formula  functional  remark  density [g/cm³]
non-crystalline Co67W26P7 (at.%)  ML-r²SCAN  a learned potential made the glass  12.35
Ga2O3–P2O5 glass (82 mol% Ga2O3, 18 mol% P2O5)  ML-r2SCAN+rVV10  a learned potential made the glass  4.48
SnO2–MgO–In2O3 glass (61.8 mol% SnO2, 33.5 mol% MgO, 4.7 mol% In2O3)  ML-r2SCAN+rVV10  a learned potential made the glass  5.82
ZnO–GeO2–HfO2–In2O3 glass (46.1 mol% ZnO, 35.6 mol% GeO2, 13.6 mol% HfO2, 4.7 mol% In2O3)  ML-r2SCAN+rVV10  a learned potential made the glass  5.90
SiO2–K2O–B2O3 glass (86.4 mol% SiO2, 8.5 mol% K2O, 5.1 mol% B2O3)  ML-r2SCAN+rVV10  a learned potential made the glass  2.20
amorphous Ge27Sb7Se35Te31  ML-r2SCAN+rVV10  a learned potential made the glass  4.93
Zr7B11Se82 glass (at.%)  ML-r²SCAN  a learned potential made the glass  4.17
Si0.93Al0.07O0.21N1.17 glass  ML-r2SCAN+rVV10  a learned potential made the glass  2.99
amorphous Al96Si4 oxynitride with 28% N  ML-r2SCAN+rVV10  a learned potential made the glass  3.10
ZnO–P2O5–WO3 glass (57 mol% ZnO, 26.6 mol% P2O5, 16.5 mol% WO3)  ML-r2SCAN+rVV10  a learned potential made the glass  4.24
amorphous La81Zr19  ML-r²SCAN  a learned potential made the glass  6.22
amorphous In63Mg29Ge8 oxide  ML-r2SCAN+rVV10  a learned potential made the glass  5.86
Ge17Se26S57 glass (at.%)  ML-r2SCAN+rVV10  a learned potential made the glass  2.94
non-crystalline Ta70Si12B18 (at.%)  ML-r²SCAN  a learned potential made the glass  14.21
SiO2–B2O3–CaO–La2O3 glass (57.8 mol% SiO2, 12.7 mol% B2O3, 21.7 mol% CaO, 7.8 mol% La2O3)  ML-r2SCAN+rVV10  a learned potential made the glass  3.10
amorphous Si47Zn20W19Ga14 oxide  ML-r2SCAN+rVV10  a learned potential made the glass  3.90
amorphous Zn42Ga40Si18 oxide  ML-r2SCAN+rVV10  a learned potential made the glass  4.67
Ga49Si10B18P23 glass (at.%)  ML-r²SCAN  a learned potential made the glass  4.62
Ga6Si12S82 glass (at.%)  ML-r2SCAN+rVV10  a learned potential made the glass  2.13
non-crystalline Zr68Ti13Al12W7 (at.%)  ML-r²SCAN  a learned potential made the glass  6.65
Ta2O5–Al2O3–TiO2 glass (37.4 mol% Ta2O5, 25.2 mol% Al2O3, 37.4 mol% TiO2)  ML-r2SCAN+rVV10  a learned potential made the glass  5.84
ZrO2–Al2O3–HfO2 glass (43.1 mol% ZrO2, 19.8 mol% Al2O3, 37.1 mol% HfO2)  ML-r2SCAN+rVV10  a learned potential made the glass  6.25
amorphous Fe80P20  ML-r²SCAN  a learned potential made the glass  7.14
non-crystalline Co71Nb22Hf7 (at.%)  ML-r²SCAN  a learned potential made the glass  9.58
SnO2–ZnO–GeO2 glass (75 mol% SnO2, 17 mol% ZnO, 8 mol% GeO2)  ML-r2SCAN+rVV10  a learned potential made the glass  6.32
Al0.47Si0.46B0.07O0.36N0.92 glass  ML-r2SCAN+rVV10  a learned potential made the glass  3.00
non-crystalline Fe70Zr9B21 (at.%)  ML-r²SCAN  a learned potential made the glass  7.22
amorphous Ge38Sb15S37Te10  ML-r2SCAN+rVV10  a learned potential made the glass  4.39
amorphous Ge21Sb9Se44Te26  ML-r2SCAN+rVV10  a learned potential made the glass  4.83
SrO–TiO2–La2O3–ZrO2 glass (39.3 mol% SrO, 25.8 mol% TiO2, 12.4 mol% La2O3, 22.5 mol% ZrO2)  ML-r2SCAN+rVV10  a learned potential made the glass  4.93
Al58Te42 glass (at.%)  ML-r²SCAN  a learned potential made the glass  4.16
Sb37Te63 glass (at.%)  ML-r2SCAN+rVV10  a learned potential made the glass  5.87